Learned estimates of DFT results for real and hypothetical materials (not first-principles results):

With ML-r2SCAN, we obtain for a neutral Zr vacancy in Zr3P (P42/n) (Zr-rich) a formation energy of 2.9 eV.
With ML-r2SCAN, we obtain for the neutral point defect v<sub>O</sub> in Hf<sub>2</sub>O<sub>9</sub>As<sub>2</sub> (P-42m, No. 111) (O-rich conditions) a formation energy of 2.3 eV.
With ML-r2SCAN, we obtain for the neutral point defect v<sub>Zn</sub> in BaZnSb (barium zinc antimonide) (P4/nmm, No. 129) (Zn-rich conditions) a formation energy of -0.3 eV.
With ML-r2SCAN, we obtain for the neutral point defect v<sub>Ta</sub> in lanthanum tantalate (C2/c, No. 15) (Ta-rich conditions) a formation energy of 14.5 eV.
Calculations on the neutral point defect v<sub>Ru</sub> in KLi<sub>6</sub>RuO<sub>6</sub> (potassium lithium ruthenium oxide) (R-3m, No. 166) (Ru-rich conditions) with ML-r2SCAN yield a formation energy of 8.8 eV.
With ML-r2SCAN+rVV10, we obtain for the neutral point defect v<sub>Te</sub> in K<sub>6</sub>MnTe<sub>4</sub> (potassium manganese telluride) (P6<sub>3</sub>mc, No. 186) (Te-rich conditions) a formation energy of 4.1 eV.
Calculations on a neutral Te vacancy in Bi4CuTe7 (P-3m1) (Te-rich) with ML-r2SCAN yield a formation energy of 0.7 eV.
Calculations on the neutral point defect v<sub>S</sub> in Mg<sub>2</sub>CdS<sub>3</sub> (magnesium cadmium sulfide) (Cmc2<sub>1</sub>, No. 36) (S-rich conditions) with ML-r2SCAN+rVV10 yield a formation energy of 3.7 eV.
With ML-r2SCAN+rVV10, we obtain for the neutral point defect v<sub>Sb</sub> in TlPuLiSbTe<sub>2</sub>S<sub>2</sub> (C2, No. 5) (Sb-rich conditions) a formation energy of 1.3 eV.
Calculations on the neutral point defect v<sub>N</sub> in Ta<sub>4</sub>Ti<sub>3</sub>N (tantalum titanium nitride) (Pm-3m, No. 221) (N-rich conditions) with ML-r2SCAN yield a formation energy of 4.0 eV.
With ML-r2SCAN, we obtain for the neutral point defect v<sub>Pd</sub> in YPdGa intermetallic (P-62m, No. 189) (Pd-rich conditions) a formation energy of 2.1 eV.
With ML-r2SCAN, we obtain for the neutral point defect v<sub>Ni</sub> in FeNi<sub>4</sub>Pt<sub>4</sub> intermetallic (I4/mmm, No. 139) (Ni-rich conditions) a formation energy of 1.3 eV.
With ML-r2SCAN, we obtain for the neutral point defect v<sub>Ca</sub> in CaCd<sub>2</sub>As<sub>2</sub> (calcium cadmium arsenide) (P-3m1, No. 164) (Ca-rich conditions) a formation energy of 4.0 eV.
Calculations on the neutral point defect v<sub>S</sub> in CuZn<sub>10</sub>InS<sub>12</sub> (copper zinc indium sulfide) (P31m, No. 157) (S-rich conditions) with ML-r2SCAN yield a formation energy of 2.8 eV.
With ML-r2SCAN+rVV10, we obtain for the neutral point defect v<sub>Mn</sub> in Mn<sub>2</sub>Nd<sub>2</sub>H (manganese neodymium hydride) (P4/mmm, No. 123) (Mn-rich conditions) a formation energy of 1.0 eV.
With ML-r2SCAN+U, we obtain for a neutral O vacancy in K2Mg2Si2O7 (P-31m) (O-rich) a formation energy of 6.6 eV.
With ML-r2SCAN, we obtain for the neutral point defect v<sub>N</sub> in ScZr<sub>2</sub>N<sub>3</sub> (scandium zirconium nitride) (P-3m1, No. 164) (N-rich conditions) a formation energy of 3.8 eV.
With ML-r2SCAN+U, we obtain for the neutral point defect v<sub>O</sub> in SrMn<sub>2</sub>O<sub>9</sub>P<sub>2</sub> (C2, No. 5) (O-rich conditions) a formation energy of 1.7 eV.
With ML-r2SCAN, we obtain for a neutral Hf vacancy in HfMg2Sc2Mn18Cu (P4/mmm) (Hf-rich) a formation energy of 2.6 eV.
With ML-r2SCAN, we obtain for the neutral point defect v<sub>Bi</sub> in BiSc<sub>31</sub>O<sub>64</sub> (Cm, No. 8) (Bi-rich conditions) a formation energy of 5.6 eV.
Calculations on the neutral point defect v<sub>Te</sub> in RbCr<sub>3</sub>Te<sub>3</sub> (rubidium chromium telluride) (P6<sub>3</sub>/m, No. 176) (Te-rich conditions) with ML-r2SCAN+rVV10 yield a formation energy of 3.0 eV.
With ML-r2SCAN, we obtain for the neutral point defect v<sub>In</sub> in LaY<sub>2</sub>In<sub>2</sub> intermetallic (P4/mmm, No. 123) (In-rich conditions) a formation energy of 2.0 eV.
Calculations on the neutral point defect v<sub>O</sub> in ScOS (Cmce, No. 64) (O-rich conditions) with ML-r2SCAN yield a formation energy of 5.9 eV.
With ML-r2SCAN, we obtain for the neutral point defect v<sub>Zn</sub> in La<sub>2</sub>Ru<sub>3</sub>Zn intermetallic (R-3m, No. 166) (Zn-rich conditions) a formation energy of 1.6 eV.